Rough figures, taken from calculations and perturbed at random

zinc-blende GaP, nearest-neighbor pair of substitutional N on the P sublattice and N at a P site; approximate HSE06 (remark: at or just beyond a band edge in HSE06); energy of the -1/-2 transition below the conduction band bottom: -0.13 eV
bixbyite Sc2O3, vacant Sc site in the first coordination shell of a vacancy on the O sublattice; approximate HSE06; charge transition level (-2/-3) below the conduction band minimum: 0.14 eV
beta-Ga2O3 (space group C2/m), complex of the F-on-O substitution and O at an interstitial site at nearest-neighbour separation; approximate HSE06 (remark: the host may rearrange around F_O–O_i(+1); F_O–O_i(-1) has rearranged away from the named sites); depth of the +1/-1 level below the CBM: 2.35 eV
bulk 2H-MoS2, first-neighbour pair formed by a vacancy on the S sublattice and the Nb_Mo substitutional defect; approximate HSE06; depth of the -1/-2 level below the CBM: 0.02 eV